Surrogate-model predictions

NbIr3(110) with a MgCu2(110) overlayer by estimated r2SCAN+rVV10 => work of separation 4.7 J m⁻²
TmMg(100) with a Ta2C(0001) overlayer by estimated r2SCAN+rVV10 => work of separation 3.23 J m⁻²